Predictions of a model fitted to DFT.

CaGa2S4 in Cccm, #66 by ML-r2SCAN+rVV10 => G 27.1 GPa
rhombohedral perovskite-structured LaAlO3(11−20)/Cd(0001) interface by ML-r2SCAN+rVV10 with HSE06 band edges => Schottky barrier Φn 1.25 eV
bilayer TlGeTe by ML-r2SCAN+rVV10 (remark: this method failed a lab check) => work of separation W_sep 0.318 J/m²
Ba3MgNb2O9(0001) on ZnO(0001)A by ML-r2SCAN+rVV10 (remark: this method failed a lab check) => W_sep 2.19 J/m²
B8Co56Pb9Y27 metallic glass by ML-r²SCAN (remark: a learned potential made the glass) => energy of formation -0.03 eV atom⁻¹
ZnSnAsP in Cc, #9, antisite Sn on the Zn sublattice (Sn_{Zn}) by ML-r2SCAN with HSE06 band edges (remark: further charges may be stable) => donor level (+1/0) above Ev 1.17 eV
a-Zr0.71Ti0.21Si0.08O2 by ML-r2SCAN+rVV10 (remark: a learned potential made the glass) => E 131 GPa
monolayer h-BN on TiTe2 by ML-r2SCAN+rVV10 with HSE06 band edges (remark: this method failed a lab check) => Schottky barrier Φn 3.83 eV
RhFeSe in P213, #198 by ML-LDA => estimated electronic band gap 0.00 eV
MoS2 in P21, Tb on Mo's site, in the growth that favours it most by ML-r2SCAN+rVV10 with HSE06 band edges (remark: further charges may be stable) => energy of defect formation with the Fermi level at the gap centre 3.63 eV
a-Si0.49La0.33Sr0.18O1.655 by ML-r²SCAN (remark: a learned potential made the glass) => ΔEf -3.32 eV atom⁻¹
a-Si0.57Al0.35Ca0.08OxNy (N/(N+O) = 0.2) by ML-r²SCAN (remark: a learned potential made the glass) => static k value 6.94
V2GeW2O11 in P-1 by ML-r2SCAN+U+rVV10 => estimated electronic band gap 0.98 eV
Ca7Ta6O21 in R-3, #148, neutral missing O atom (v_{O}), O-rich by ML-r²SCAN => formation enthalpy 6.26 eV
W5Co2B4 in Immm by ML-r²SCAN => B0 349 GPa
R-3m RbDyS2(0001) on Cmcm Ta3N5(001), fit 3 by ML-r2SCAN+rVV10 (remark: this method failed a lab check) => W_sep 0.31 J/m²